Surrogate-model predictions

ML-estimated r2SCAN+rVV10 predicts that Fm-3m K2Pt(111) on R-3m MgB9N(0001) has a work of separation of 1.48 J/m².

ML-estimated r2SCAN+rVV10 predicts that a film of K₂S₃(100) (Cmc2₁) on CsAu(110) (Pm3̄m) has a work of separation of 0.4 J/m².

ML-estimated r2SCAN+rVV10 predicts that Fm-3m Co2MnSi(111) on Fd-3m Si(111) (remark: this method failed a lab check: work of separation) has a work of separation of 4.8 J/m².

ML-estimated r2SCAN+rVV10 predicts that a film of MgWO₄(110) (P2/c) on C(100) (Fd3̄m) has a work of separation of 1.05 J/m².